| crystal | symmetry | case | method | remark | result |
|---|---|---|---|---|---|
| Au (110) contact to monolayer GeS | - | - | ML-r²SCAN+rVV10 | - | work of adhesion W_adh for rigid separation 1.08 J m⁻² |
| trigonal AcCoRuO₆ | P312 | - | ML-r²SCAN+U | - | hole effective mass mp* 4.9 m_e |
| junction between In₀.₃₁₂₅Ga₀.₆₈₇₅As₀.₁₂₅Sb₀.₈₇₅ and Ga₀.₉₃₇₅Al₀.₀₆₂₅Sb grown on GaAs(110) | - | - | ML-HSE06+SOC | this method failed a lab check | CBO (Al₀.₀₆₂₅Ga₀.₉₃₇₅Sb − In₀.₃₁₂₅Ga₀.₆₈₇₅As₀.₁₂₅Sb₀.₈₇₅) 0.24 eV |
| Pt(Zr) alloy at 900 K | - | - | ML-DFT (r2SCAN) | - | grain boundary segregation free energy -0.14 eV |
| tetragonal LaCdPS | P4/nmm | antisite La on the Cd sublattice | ML-r²SCAN with HSE06 band edges | further charges may be stable | (+1/0) donor level above the valence band 1.28 eV |
| trigonal BaTiP₂S₈ | P3̄ | - | ML-r²SCAN and HSE06 | - | static relative permittivity 21.8 |
| film of MgTa₂O₆ (100) [P4₂/mnm] on BaSnO₃ (110) [Pm3̄m], lattice match 3 | - | - | ML-r²SCAN+rVV10 | this method failed a lab check | work of interfacial separation 2.26 J m⁻² |
| amorphous W64Al27B9 oxynitride with 80% N | - | - | ML-r²SCAN+rVV10 | a learned potential made the glass | dens. 7.83 g/cc |
| trigonal LiBiO₂ | P3m1 | - | ML-DFT (r2SCAN) | - | mean κ_lat at 300 K with no phonon–isotope scattering (r2SCAN phonon BTE) 4.7 W/m-K |
| glassy 52.7Al₂O₃–47.3HfO₂ (mol%) | - | - | ML-DFT (r2SCAN) | a learned potential made the glass | static dielectric constant ε0 11.9 |
| Fm-3m Ir(110) on P-3m1 SrMg2As2(0001) | - | - | ML-r²SCAN+rVV10 with HSE06 band edges | this method failed a lab check | n-type SBH 0.62 eV |
| monoclinic LaRhGe₂ | Cc | neutral Ge vacancy defect, Ge-rich limit | ML-DFT (r2SCAN) | - | formation enthalpy 1.76 eV |
| tetragonal NH₄AlF₄ | P4₂/mbc | - | ML-hybrid DFT (HSE06) | - | predicted VBM–CBM gap 9.47 eV |
| monoclinic Zr₂TaN₂ | C2/m | (010) facet | ML-RPBE | - | DFT-RPBE OH adsorption energy -1.69 eV |
| trigonal K₃IBr₂ | P3̄m1 | - | ML-hybrid DFT (HSE06) | - | predicted VBM–CBM gap 4.89 eV |
| junction between β-Ga₁.₅Al₀.₅O₃ and β-Ga₁.₅In₀.₅O₃ grown on β-Al₀.₅Ga₁.₅O₃(010) | - | - | an ML model of a dielectric-dependent hybrid+SOC | this method failed a lab check | CBO (β-In₀.₅Ga₁.₅O₃ − β-Al₀.₅Ga₁.₅O₃) -1.04 eV |